Estimates for ideal, clean interfaces

Within surrogate r²SCAN+rVV10, P63/mmc GaS(0001) on P63/m Ba4Ta2O9(0001) is found to have an interfacial work of separation of 0.24 J/m². Within surrogate r²SCAN+rVV10, A15 tungsten(110)/monoclinic molybdenum dioxide (10-1) is found to have an interfacial work of separation of 3.04 J/m². Within surrogate r²SCAN+rVV10, Ti3O(0001)/ferric oxide (0001) (remark: this method failed a lab check: work of separation) is found to have an interfacial work of separation of 3.83 J/m². titanium(0001)/gold(110) was studied in surrogate r²SCAN+rVV10, where its interfacial work of separation equals 4.06 J/m².